Task: estimate the ML-hybrid DFT (HSE06) result for Rb<sub>4</sub>Na<sub>2</sub>Ge<sub>9</sub>Bi<sub>2</sub>Se<sub>17</sub> (Cm, No. 8).
Answer: estimated energy gap 1.74 eV

Task: estimate the ML-r2SCAN+rVV10 result for the Ba-Ga-Bi compound Ba<sub>3</sub>GaBi (C2/m, No. 12).
Answer: estimated energy gap 0.00 eV